Estimated by a model fitted to DFT

4H-SiC, Fe_C-O_i pair by surrogate HSE06 (remark: shallow levels aren't counted) → 0/-1 ionization level above the VBM 2.3 eV
baddeleyite-type HfO2, O replacing a Hf atom paired with a vacancy on the O site by estimated HSE06 → binding energy of the complex formed via O_Hf(-4) + v_O(-1) → O_Hf–v_O(-5) 1.6 eV
wurtzite GaN (space group P63mc), Sc at a site normally held by Ga directly beside the O_i defect by surrogate HSE06 → defect-pair binding energy for Sc_Ga(0) + O_i(-2) → Sc_Ga–O_i(-2) 0.81 eV
alpha-Al2O3, Ta on the Al sublattice as a nearest neighbour of N substituting for O by estimated HSE06 → binding energy (positive if they attract) (Fermi level at the conduction band's bottom) -0.65 eV
tetragonal GeO2, Lu on Ge's site next to Te on O's site by ML-estimated HSE06 → pair binding energy (Lu_Ge(+1) + Te_O(+4) → Lu_Ge–Te_O(+5)) 3.03 eV
β-Ga2O3, Co in interstitial configuration carrying total charge +2 by surrogate HSE06 → diffusion barrier 0.39 eV
monoclinic ZrO2, nearest-neighbor pair of interstitial Cu and substitutional W on the Zr sublattice by ML-estimated HSE06 → binding energy (positive if they attract) (W_Zr(+2) + Cu_i(+1) → W_Zr–Cu_i(+3)) 0.07 eV
zinc-blende CdTe (space group F-43m), C_Cd-Na_Cd complex by ML-HSE06 → binding energy associated with C_Cd(+2) + Na_Cd(-1) → C_Cd–Na_Cd(+1) 0.82 eV
α-quartz SiO2, Li on the Si site next to an extra, interstitial C atom by ML-predicted HSE06 → charge-conserving binding energy for Li_Si(-2) + C_i(+1) → Li_Si–C_i(-1) 5.32 eV
silicon, Y-on-Si substitution immediately neighbouring an interstitial Na atom by surrogate HSE06 (remark: shallow levels aren't counted) → thermodynamic +2/+1 level above the valence band 0.01 eV
diamond, complex of Au on the C sublattice and a single P atom replacing C at nearest-neighbour separation by ML-estimated HSE06 (remark: shallow levels aren't counted) → CBM-referenced depth of ε(-1/-2) 1.21 eV